# Estimates from a network trained on simulations (not first-principles results)

Calculations on tetragonal Mo₆PrSe₈ (P4mm) with ML-r2SCAN+rVV10 yield a K_0 of 72 GPa.

Calculations on amorphous zirconium tantalum aluminum oxide (Zr₀.₆₇Ta₀.₂₆Al₀.₀₇O₂.₀₉₅) with ML-r2SCAN with HSE06's shift (remark: a learned potential made the glass; this method failed a lab check) yield an estimated Tauc band gap of 4.91 eV.

With ML-r2SCAN with HSE06 band edges, we obtain for the ZrNi₃/CdSe(0001) metal-semiconductor junction (remark: this method failed a lab check) a barrier height Φ_Bn of -0.45 eV.

With ML-DFT-r2SCAN, we obtain for the (010) surface of orthorhombic Al₂GeTe (Pmc2₁) (from the bulk band edges) an E_vac − E_VBM of 4.86 eV.

With ML-DFT-r2SCAN, we obtain for YNi4Sn6 (I-42m) an estimated band gap of 0.00 eV.

Calculations on tetragonal SrLi₂Cl₄ (I4̄) with ML-DFT-HSE06 yield an estimated band gap of 7.05 eV.

With ML-DFT-r2SCAN, we obtain for amorphous Se-In-Te-Sb (29 at.% In, 22 at.% Te and 4 at.% Sb, balance Se) (remark: a learned potential made the glass) an ε_s of 23.3.

Calculations on the Au(111)/monolayer WSi₂N₄ contact with ML-r2SCAN+rVV10 yield an unrelaxed work of separation W_sep of 0.49 J/m².

With ML-DFT-HSE06, we obtain for the (111̄) surface of monoclinic Rb₂KRhC₆N₆ (P2₁/c) (from the bulk band edges) an E_vac − E_VBM of 8.62 eV.

With ML-DFT-r2SCAN, we obtain for lead in ruthenium at 650 K a free energy of grain boundary segregation of -1.01 eV.

With ML-DFT-r2SCAN, we obtain for monoclinic TiZnNd₂O₆ (P2₁/c) a formation energy per atom of -3.23 eV/atom.

Calculations on monoclinic TiO₄Se (C2) with ML-DFT-r2SCAN (remark: without LO-TO splitting) yield a highest-frequency Γ mode without LO–TO splitting of 890 cm⁻¹.

Calculations on a neutral holmium-site vacancy (VHo) in orthorhombic Ho₂Tl₂GeTe₄ (Ibam) (Ho-rich) with ML-r2SCAN+rVV10 yield an E_f of 5.16 eV.

Calculations on cubic AlZnPtIr (F4̄3m) with ML-DFT-r2SCAN yield a formation energy per atom of -0.72 eV/atom.

Calculations on TiV2O7 (P1) with ML-DFT-HSE06 yield a static relative permittivity of 37.3.

Calculations on hexagonal HfPd₂Sb (P6₃/mmc) with ML-DFT-PBEsol yield an estimated band gap of 0.00 eV.